{"compound": "KSr4TiAtO10", "space_group": "Pbam", "system": "missing oxygen atom (V_O)", "method": "ML-DFT-r2SCAN", "remark": "further charges may be stable", "acceptor ionization energy (0/-1) [eV]": 2.1}
{"compound": "ScTi2N (scandium titanium nitride)", "space_group": "R-3m", "system": "(0001) surface", "method": "ML-DFT-r2SCAN", "vacuum work function [eV]": 4.2}
{"compound": "InAlN2", "space_group": "Pmc21", "system": "interstitial S", "method": "an ML model of the study of a defect (r2SCAN, against HSE06's band edges)", "remark": "further charges may be stable", "defect formation energy (DFE) with EF at the center of the band gap, under defect-favoring growth conditions [eV]": 5.1}
{"compound": "Mg3GeO5", "space_group": "Pmma", "method": "ML-DFT-r2SCAN", "hole effective mass [m0]": 2.5}